Rough figures, taken from calculations and perturbed at random.

The approximate HSE06 with spin–orbit coupling valence band lineup (Al₀.₆₈₇₅Ga₀.₃₁₂₅As measured from Al₀.₅₆₂₅Ga₀.₄₃₇₅As) for the Al₀.₆₈₇₅Ga₀.₃₁₂₅As/Al₀.₅₆₂₅Ga₀.₄₃₇₅As heterojunction, strained to Al₀.₆₈₇₅Ga₀.₃₁₂₅As (001) is -0.1 eV.
The approximate HSE06 with spin–orbit coupling prediction for the valence band lineup (Hg₀.₅₆₂₅Zn₀.₃₁₂₅Cd₀.₁₂₅S₀.₂₅Se₀.₇₅ measured from MgSe) of the Hg₀.₅₆₂₅Zn₀.₃₁₂₅Cd₀.₁₂₅S₀.₂₅Se₀.₇₅/MgSe heterojunction, strained to InP (001) is 1.00 eV.
The approximate HSE06 with spin–orbit coupling functional places the valence band lineup (InP measured from In₀.₇₅Ga₀.₂₅As) for the InP/In₀.₇₅Ga₀.₂₅As heterojunction, strained to InP₀.₈₇₅Sb₀.₁₂₅ (001) at about -0.3 eV.
The valence band lineup (SrSnO₃ measured from Ba₀.₅Pb₀.₅Zr₀.₂₅Ti₀.₇₅O₃) for the SrSnO₃/Ba₀.₅Pb₀.₅Zr₀.₂₅Ti₀.₇₅O₃ heterojunction, strained to Ba₀.₅Pb₀.₅Zr₀.₂₅Ti₀.₇₅O₃ (001), according to approximate dielectric-dependent hybrid with spin–orbit coupling, is -1.32 eV.
For the In₀.₀₆₂₅Al₀.₉₃₇₅As₀.₄₃₇₅P₀.₅₆₂₅/Al₀.₃₁₂₅Ga₀.₆₈₇₅As₀.₆₈₇₅P₀.₃₁₂₅ heterojunction, strained to GaAs (110), we find the approximate HSE06 with spin–orbit coupling valence band lineup (In₀.₀₆₂₅Al₀.₉₃₇₅As₀.₄₃₇₅P₀.₅₆₂₅ measured from Al₀.₃₁₂₅Ga₀.₆₈₇₅As₀.₆₈₇₅P₀.₃₁₂₅) to be about -0.51 eV.
The entry for the Si₀.₅₉₃₇₅Ge₀.₃₇₅Sn₀.₀₃₁₂₅/Si₀.₅Ge₀.₅ heterojunction, strained to Si₀.₅Ge₀.₅ (001) records the approximate HSE06 with spin–orbit coupling valence band lineup (Si₀.₅₉₃₇₅Ge₀.₃₇₅Sn₀.₀₃₁₂₅ measured from Si₀.₅Ge₀.₅) as -0.1 eV.
The table lists the approximate dielectric-dependent hybrid with spin–orbit coupling valence band lineup (β-Al₁.₂₅Ga₀.₇₅O₃ measured from β-Al₀.₇₅In₀.₂₅GaO₃) for the β-Al₁.₂₅Ga₀.₇₅O₃/β-Al₀.₇₅In₀.₂₅GaO₃ heterojunction, strained to β-Al₀.₇₅In₀.₂₅GaO₃ (010) (remark: this method failed a lab check: barrier for holes) as -0.1 eV.
Entry for the ZnS₀.₃₇₅Se₀.₁₈₇₅Te₀.₄₃₇₅/Zn₀.₈₁₂₅Cd₀.₁₈₇₅S₀.₇₅Te₀.₂₅ heterojunction, strained to GaAs (001): approximate HSE06 with spin–orbit coupling valence band lineup (ZnS₀.₃₇₅Se₀.₁₈₇₅Te₀.₄₃₇₅ measured from Zn₀.₈₁₂₅Cd₀.₁₈₇₅S₀.₇₅Te₀.₂₅) = 0.37 eV.
Note on the Si₀.₂₈₁₂₅Ge₀.₇₁₈₇₅/Si₀.₁₅₆₂₅Ge₀.₈₄₃₇₅ heterojunction, strained to Si₀.₂₅Ge₀.₇₅ (001): valence band lineup (Si₀.₂₈₁₂₅Ge₀.₇₁₈₇₅ measured from Si₀.₁₅₆₂₅Ge₀.₈₄₃₇₅) with approximate HSE06 with spin–orbit coupling is -0.18 eV.
Going by approximate HSE06 with spin–orbit coupling, the valence band lineup (InAs measured from InAs₀.₁₂₅P₀.₈₇₅) for the InAs/InAs₀.₁₂₅P₀.₈₇₅ heterojunction, strained to GaSb (001) should be about 0.2 eV.
Approximate HSE06 with spin–orbit coupling predicts the valence band lineup (In₀.₃₁₂₅Al₀.₆₈₇₅P measured from Zn₀.₂₅Mg₀.₇₅S₀.₈₇₅Te₀.₁₂₅) for the In₀.₃₁₂₅Al₀.₆₈₇₅P/Zn₀.₂₅Mg₀.₇₅S₀.₈₇₅Te₀.₁₂₅ heterojunction, strained to Ge (110) to be about 1.00 eV.
In this work, the valence band lineup (BaTiO₃ measured from La₀.₅Bi₀.₅ScO₃) for BaTiO3/La0.5Bi0.5ScO3 on La0.5Bi0.5ScO3(001) at the approximate dielectric-dependent hybrid with spin–orbit coupling level is -0.63 eV.
